crystal & method & remark & barrier height Φ$_{Bn}$ [eV] \\
\hline
Nb in contact with c-BN(001) & ML-r²SCAN with HSE06 band edges & this method failed a lab check & 3.2 \\
Nb$_2$AlC in contact with c-BN(110) & ML-r²SCAN with HSE06 band edges & this method failed a lab check & 3.1 \\
PdTe in contact with SiGe(110) & ML-r²SCAN with HSE06 band edges & this method failed a lab check & 0.8 \\
YC2 on Ga2AsSb(001) & ML-r²SCAN with HSE06 band edges & this method failed a lab check & -0.1 \\
ScNi$_2$Ga in contact with GaAs(100) & ML-r²SCAN with HSE06 band edges & this method failed a lab check & 0.3 \\
LaS in contact with InAlAs$_2$(110) & ML-r²SCAN with HSE06 band edges & this method failed a lab check & 0.5 \\
ScRu in contact with BP(001) & ML-r²SCAN with HSE06 band edges & this method failed a lab check & 0.9 \\
RhSi in contact with β-Ga$_2$O$_3$(010) & ML-r²SCAN with HSE06 band edges & this method failed a lab check & 0.5 \\
V$_3$Ir in contact with ZnS(001) & ML-r²SCAN with HSE06 band edges & this method failed a lab check & 1.2 \\
LaPd$_5$ in contact with AlGaN$_2$(000$\bar{1}$) & ML-r²SCAN with HSE06 band edges & this method failed a lab check & 3.0 \\
Ta2Ni on Ge(111) & ML-r²SCAN with HSE06 band edges & this method failed a lab check & 0.6 \\
Sc3CoC4 on ZnTe(001) & ML-r²SCAN with HSE06 band edges & this method failed a lab check & 0.8 \\